# Values estimated by a neural network for real and hypothetical materials

With ML-r²SCAN, we obtain for Ca3 Mn2 O6 (No. 2) an electronic contribution to the dielectric constant from r2SCAN of 4.68.